# ML estimates for materials that may not exist

[ML-r2SCAN+U] Li2CrBr4 in C2/c: first moment of the normalized phonon density of states = 148 1/cm
[ML-r²SCAN] SrMgI3F13 in C222: first moment of the normalized phonon density of states = 248 1/cm
[ML-r2SCAN+U] Ca2BiFeO6 in P2_1/c: first moment of the normalized phonon density of states = 310 1/cm
[ML-r²SCAN] SrRuF6 in R-3: first moment of the normalized phonon density of states = 263 1/cm
[ML-r²SCAN] RbBF4 in Pnma: first moment of the normalized phonon density of states = 390 1/cm
[ML-r2SCAN+rVV10] K2AgTaSe4 in Fddd: first moment of the normalized phonon density of states = 121 1/cm
[ML-r²SCAN] La3Au7Te in P6_3/mmc: first moment of the normalized phonon density of states = 80 1/cm
[ML-r²SCAN] LiAlF6 in P321: first moment of the normalized phonon density of states = 331 1/cm
[ML-r²SCAN] Co2Si5 in P6_3/mmc: first moment of the normalized phonon density of states = 291 1/cm
[ML-r²SCAN] ZrAgGe in P63mc: first moment of the normalized phonon density of states = 142 1/cm
[ML-r2SCAN+U] Sr2FePuO6 in P2_1/c: first moment of the normalized phonon density of states = 280 1/cm
[ML-r²SCAN] Mg4ScPd2Rh in Pm-3m: first moment of the normalized phonon density of states = 183 1/cm
[ML-r²SCAN] CuAuF6 in R-3: first moment of the normalized phonon density of states = 257 1/cm
[ML-r2SCAN+U] NASICON-type MgTi4(PO4)6: first moment of the normalized phonon density of states = 508 1/cm
[ML-r2SCAN+rVV10] CaSiH10OsN2Cl4 in R3: first moment of the normalized phonon density of states = 911 1/cm
[ML-r²SCAN] MnFe3Ag3GePt4 in Cm: first moment of the normalized phonon density of states = 139 1/cm
[ML-r2SCAN+U] LaYO(PO4) in P21/c: first moment of the normalized phonon density of states = 405 1/cm
[ML-r²SCAN] ZrMnP in Pnma: first moment of the normalized phonon density of states = 243 1/cm
[ML-r²SCAN] KAlSi2O6 in C2/c: first moment of the normalized phonon density of states = 497 1/cm
[ML-r²SCAN] Ca6O in P-31c: first moment of the normalized phonon density of states = 155 1/cm
[ML-r²SCAN] Tm2V4O13 in C222_1: first moment of the normalized phonon density of states = 398 1/cm
[ML-r2SCAN+rVV10] Li22AlH11N10 in P4/n: first moment of the normalized phonon density of states = 673 1/cm
[ML-r2SCAN+rVV10] La5Eu10Bi9 in P6_3/mcm: first moment of the normalized phonon density of states = 78 1/cm
[ML-r²SCAN] CsSbO3 in R-3: first moment of the normalized phonon density of states = 323 1/cm